Compound & Symmetry & System & Theory & Remark & Result \\
\hline
calcium erbium ruthenium oxide (Ca$_2$ErRuO$_6$) & P2$_1$/c & (10$\bar{1}$)-oriented surface, from the bulk band edges & ML-HSE06 hybrid DFT & 4f levels left out & ionization potential (IP) 6.41 eV \\
Y4SbS2 & Cmcm & (012) surface & ML-r²SCAN+rVV10 & - & work function φ 3.23 eV \\
Bi$_2$Zn$_2$Ti$_3$S$_2$O$_9$ & I4/mmm & Bi-on-Ti antisite, in the growth that favours it most & ML-r²SCAN with HSE06 band edges & further charges may be stable & formation energy for E$_F$ in the middle of the band gap 1.83 eV \\
Si3Te2O12 & R-3 & (10-10) surface & ML-r2SCAN meta-GGA & - & surface energy σ 1.41 J/m2 \\
Ba3CaCu4O8 & Pmmm & (010) surface, from the bulk band edges & ML-HSE06 hybrid DFT & - & ionization potential (IP) 5.51 eV \\
copper tantalum oxide (CuTa$_2$O$_6$) & P$\bar{1}$ & - & ML-r2SCAN meta-GGA & - & shear modulus of elasticity 58 GPa \\
YGa contact to AlGaN$_2$ (000$\bar{1}$) & - & - & ML-r2SCAN meta-GGA & - & interfacial energy per unit area (γ$_{int}$) 0.68 J/m2 \\
CeSb2As & P6222 & (11-21) surface & ML-r2SCAN meta-GGA & - & CO adsorption energy using the regularized-restored SCAN (r²SCAN) functional -0.88 eV \\
Ir2CuGa & P4/mmm & - & ML-r2SCAN meta-GGA & - & estimated VBM–CBM gap 0.00 eV \\
Er-Zn compound ErZn$_{12}$ & I4/mmm & neutral vacant Zn site, Zn-rich & ML-r2SCAN meta-GGA & - & E$_{form}$ 0.66 eV \\
crystalline MoNb on amorphous Al2O3 & - & - & ML-r2SCAN meta-GGA & a learned potential made the glass; this method failed a lab check & eWF 4.11 eV \\
interface of Ba$_{0.5}$Sr$_{0.5}$HfO$_3$ with CaHfO$_3$ on a (001) SrTiO$_3$ substrate & - & - & an ML model of a dielectric-dependent hybrid + SOC & this method failed a lab check & valence band offset of Ba$_{0.5}$Sr$_{0.5}$HfO$_3$ with respect to CaHfO$_3$ -0.04 eV \\